These calculated values have been blurred a little, so none is exact

Task: estimate the approximate HSE06 result for the first-neighbour pair formed by C at a site normally held by B and O at a site normally held by N in bulk hexagonal BN.
Answer: ε(+1/0) referenced to the valence band edge 2.56 eV

Q: What does approximate HSE06 give for the W vacancy and a vacancy on the W sublattice side by side in tungstenite (WS2) (P63/mmc) (remark: v_W–v_W(-2) may not be converged; the host may rearrange around v_W–v_W(-1))?
A: The E(-1/-2) − E_VBM is 1.08 eV.

Task: estimate the approximate HSE06 result for a complex of substitutional As on the N sublattice and a N vacancy in wurtzite GaN (P63mc).
Answer: ε(+1/0) referenced to the valence band edge 2.49 eV

Task: estimate the approximate HSE06 result for a complex of Be substituting for Ga and a Mg atom occupying a Ga site in monoclinic Ga2O3.
Answer: transition level above valence band (-1/-2) 2.19 eV

Task: estimate the approximate HSE06 result for a complex of calcium on the aluminum site and the oxygen vacancy in α-Al2O3.
Answer: thermodynamic charge transition level (0/-1) from the valence band 4.88 eV

Task: estimate the approximate HSE06 result for substitutional Si on the Hf site directly beside the C-on-O substitution in ferroelectric orthorhombic HfO2.
Answer: thermodynamic charge transition level (+4/+2) from the valence band 2.87 eV

Task: estimate the approximate HSE06 result for B on Si's site next to Hf on Si's site in α-quartz SiO2 (remark: the host may rearrange around B_Si–Hf_Si(+1)).
Answer: +1/0 level relative to the VBM -0.15 eV

Q: What does approximate HSE06 give for a vacant N site paired with a single Si atom replacing Al at nearest-neighbour distance in wurtzite AlN (P63mc)?
A: The transition level above valence band (+1/0) is 3.43 eV.

Q: What does approximate HSE06 give for a single Si atom replacing Y and Ca occupying one Y site on neighbouring sites in cubic Y2O3 (Ia-3)?
A: The 0/-2 thermodynamic level (from VBM) is 5.13 eV.

Task: estimate the approximate HSE06 result for Hf occupying one Si site directly beside the Si-on-N substitution in beta-Si3N4 (remark: some electrons of Hf_Si–Si_N(-3) may be the host's own).
Answer: thermodynamic -2/-3 level above the valence band 5.14 eV

Q: What does approximate HSE06 give for O at a site normally held by P in the first coordination shell of the Ga monovacancy in zinc-blende GaP (F-43m)?
A: The ε(0/-1) above the valence band maximum is 0.62 eV.

Task: estimate the approximate HSE06 result for Al on Zn's site next to interstitial H in zinc-blende ZnTe.
Answer: +2/0 ionization level above the VBM 0.12 eV